# Approximate values from a learned model for known or invented materials

amorphous Al55Si30P15 oxide / ML-r²SCAN (remark: a learned potential made the glass) / ε_s: 5.61
non-crystalline (Ta2O5)0.639(SiO2)0.246(GeO2)0.115 / ML-r²SCAN (remark: a learned potential made the glass) / ε_s: 14.4
non-crystalline (HfO2)0.889(In2O3)0.111 / ML-r²SCAN (remark: a learned potential made the glass) / ε_s: 18.6
amorphous Hf64Co36 oxynitride with 29% N / ML-r²SCAN (remark: a learned potential made the glass) / ε_s: 21.1
non-crystalline Al0.58Y0.27Sr0.15O0.683N0.495 / ML-r²SCAN (remark: a learned potential made the glass) / ε_s: 13.3
non-crystalline (SiO2)0.693(Ga2O3)0.203(B2O3)0.105 / ML-r²SCAN (remark: a learned potential made the glass) / ε_s: 5.26
non-crystalline Al0.68Si0.28Y0.04O0.656N0.656 / ML-r²SCAN (remark: a learned potential made the glass) / ε_s: 9.5
non-crystalline Ga20Ge35Te36Se9 / ML-r²SCAN (remark: a learned potential made the glass) / ε_s: 20.7
amorphous Si75Cu18La7 oxynitride with 27% N / ML-r²SCAN (remark: a learned potential made the glass) / ε_s: 7.5
non-crystalline Ge8Si58Te34 / ML-r²SCAN (remark: a learned potential made the glass) / ε_s: 14.5
non-crystalline Ge31Te15S54 / ML-r²SCAN (remark: a learned potential made the glass) / ε_s: 8.2
non-crystalline (SnO2)0.758(In2O3)0.161(Y2O3)0.081 / ML-r²SCAN (remark: a learned potential made the glass) / ε_s: 15.5
non-crystalline (Sc2O3)0.235(SiO2)0.432(HfO2)0.333 / ML-r²SCAN (remark: a learned potential made the glass) / ε_s: 12.3
non-crystalline (HfO2)0.61(ZnO)0.24(SrO)0.15 / ML-r²SCAN (remark: a learned potential made the glass) / ε_s: 17.0
non-crystalline Sb38Se62 / ML-r²SCAN (remark: a learned potential made the glass) / ε_s: 28.1
non-crystalline Co6B31N37O26 (density 2.007 g/cm³) / ML-r²SCAN (remark: a learned potential made the glass) / ε_s: 6.11
non-crystalline (Al2O3)0.514(Nb2O5)0.216(TiO2)0.198(B2O3)0.072 / ML-r²SCAN (remark: a learned potential made the glass) / ε_s: 12.9
non-crystalline Ge14Si24Te48Se14 / ML-r²SCAN (remark: a learned potential made the glass) / ε_s: 11.8
non-crystalline Ge38Te18Se44 / ML-r²SCAN (remark: a learned potential made the glass) / ε_s: 14.3
non-crystalline (ZnO)0.57(Ga2O3)0.266(SiO2)0.165 / ML-r²SCAN (remark: a learned potential made the glass) / ε_s: 10.7
amorphous Sb61Nb39 oxide / ML-r²SCAN (remark: a learned potential made the glass) / ε_s: 20.1
non-crystalline (Bi2O3)0.83(Ta2O5)0.17 / ML-r²SCAN (remark: a learned potential made the glass) / ε_s: 27.7
non-crystalline (In2O3)0.274(ZnO)0.293(ZrO2)0.255(SnO2)0.178 / ML-r²SCAN (remark: a learned potential made the glass) / ε_s: 17.1
non-crystalline Sn4As15Sb7Se74 / ML-r²SCAN (remark: a learned potential made the glass) / ε_s: 12.8
non-crystalline Hf0.65Si0.24Sr0.11O0.887N0.669 / ML-r²SCAN (remark: a learned potential made the glass) / ε_s: 17.5
non-crystalline (La2O3)0.422(Lu2O3)0.302(SiO2)0.276 / ML-r²SCAN (remark: a learned potential made the glass) / ε_s: 18.5
non-crystalline (ZrO2)0.446(HfO2)0.391(La2O3)0.087(GeO2)0.076 / ML-r²SCAN (remark: a learned potential made the glass) / ε_s: 21.1
non-crystalline (GeO2)0.87(ZrO2)0.09(TiO2)0.04 / ML-r²SCAN (remark: a learned potential made the glass) / ε_s: 6.70
amorphous Si46Co27Al27 oxynitride with 27% N / ML-r²SCAN (remark: a learned potential made the glass) / ε_s: 8.1
non-crystalline (Y2O3)0.626(CaO)0.374 / ML-r²SCAN (remark: a learned potential made the glass) / ε_s: 16.9
non-crystalline (SnO2)0.582(SiO2)0.319(In2O3)0.099 / ML-r²SCAN (remark: a learned potential made the glass) / ε_s: 11.4
amorphous Fe95Zr5 oxide / ML-r²SCAN (remark: a learned potential made the glass) / ε_s: 16.1